compound & symmetry & system & method & remark & result \\
\hline
AlGaSe$_{3}$ & Cc, monoclinic & - & ML-r2SCAN and r2SCAN+rVV10 & - & static relative permittivity 9.3 \\
KNaNpTlO$_{6}$ & Fm$\bar{3}$m, cubic & - & ML-r2SCAN & without LO-TO splitting & ω$_{max}$(Γ) 755 cm-1 \\
ZnAl2TiN4 & Pc & Ni on Ti's site & an ML model of the study of a defect (r2SCAN, against HSE06's band edges) & further charges may be stable & ΔE$_{f}$ of the defect at midgap under optimal growth conditions for its formation 3.56 eV \\
Bi & R$\bar{3}$m, rhombohedral & Ba as a dilute alloying solute & ML-r2SCAN+rVV10 & - & E$_{sol}$ relative to the pure solute element -1.31 eV \\
CoSO$_{4}$ & Cmcm, orthorhombic & neutral missing O atom, in the oxygen-rich limit & ML-r2SCAN+U & - & E$_{form}$ 3.21 eV \\
interface between Bi(0001) and ZnTiO$_{3}$(0001) (ilmenite structure) & - & - & ML-r2SCAN+rVV10 with HSE06 band edges & - & electron injection barrier 2.25 eV \\
In5Si5Ir4Pt2 & Pbam & - & ML-r2SCAN & - & free-carrier plasma frequency 3.14 eV \\
Ba$_{7}$Fe$_{5}$Rb$_{2}$O$_{20}$ & R$\bar{3}$m, rhombohedral & - & ML-r2SCAN+U & - & estimated band gap 0.37 eV \\